Rough figures, taken from calculations and perturbed at random

approximate DFT-r2SCAN gives Zn(i) migration in SiGe (space group F-43m, No. 216) (ordered zinc-blende, q = +2) a migration barrier (in all three dimensions) of 0.49 eV.

approximate DFT-r2SCAN predicts that Ar(i) migration in AlN (space group P6_3mc, No. 186) (wurtzite, q = 0) (remark: r2SCAN's barrier changed by +0.46 eV from the smaller supercell to the larger, so it may not be converged in the cell's size) has a migration barrier (within the (0 0 1) plane) of 1.69 eV.

approximate DFT-r2SCAN predicts that Zr migration by the interstitial mechanism in GaAs (space group F-43m) (zinc-blende, charge +2, unpaired electrons: 2) (remark: The search reached its limit of time before it had tried every likely hop, so a lower path is likelier than usual; If the spin changes on the way, to 0 unpaired electrons, the barrier in r2SCAN could be as low as 1.20 eV; If the spin changes on the way, to 0 unpaired electrons, the barrier in HSE06 could be as low as 1.32 eV) has a migration barrier (in all three dimensions) of 1.5 eV.

approximate DFT-r2SCAN gives interstitial vanadium diffusion in HfO2 (space group Pca2_1, No. 29) (polar orthorhombic, q = +2, unpaired electrons: 3) (remark: r2SCAN's barrier changed by +0.32 eV from the smaller supercell to the larger, so it may not be converged in the cell's size) a migration barrier (along [0 0 1]) of 2.57 eV.

approximate DFT-r2SCAN predicts that diffusion of Si-site As via Si vacancies in Si (space group Fd-3m, No. 227) (diamond-cubic, q = 0, unpaired electrons: 1) has a migration barrier (in all three dimensions) of 1.39 eV.

approximate DFT-r2SCAN gives Mn migration by the interstitial mechanism in SrTiO3 (space group I4/mcm) (tetragonal, charge +2, unpaired electrons: 3) (remark: If the spin changes on the way, to 5 unpaired electrons, the barrier in r2SCAN in the smaller cell could be as low as 1.53 eV) a migration barrier (in all three dimensions) of 1.38 eV.

approximate DFT-r2SCAN predicts that Sn migration by the interstitial mechanism in CaF2 (space group Fm-3m) (fluorite-type, charge 0) (remark: r2SCAN's barrier changed by -0.34 eV from the smaller supercell to the larger, so it may not be converged in the cell's size) has a migration barrier (in all three dimensions) of 0.55 eV.

approximate DFT-r2SCAN gives diffusion of Ti-site Ga via Ti vacancies in Ti (space group P6_3/mmc, No. 194) (hcp) a migration barrier (within the (0 0 1) plane) of 0.49 eV.

approximate DFT-r2SCAN gives diffusion of B-site Hf via B vacancies in BAs (space group F-43m, No. 216) (zinc-blende, q = -2) (remark: In r2SCAN the search met a form with two or more host atoms on other elements' sites, 1.5 eV under the path's top; In r2SCAN, at the lowest form, the triplet lies only +0.37 eV from the closed shell before it relaxes, and it has a path only in the smaller cell) a migration barrier (in all three dimensions) of 3.4 eV.

approximate DFT-r2SCAN predicts that Ga(i) migration in ZnTe (space group F-43m, No. 216) (zinc-blende, q = +1) has a migration barrier (in all three dimensions) of 1.47 eV.

approximate DFT-HSE06 predicts that Au migration by the interstitial mechanism in HfSiO4 (space group I41/amd) (zircon-type, charge +1) has a migration barrier (along [0 0 1]) of 0.29 eV.

approximate DFT-HSE06 gives Ge(i) migration in Si3N4 (space group P6_3/m, No. 176) (β-phase, q = 0) a migration barrier (along [0 0 1]) of 0.2 eV.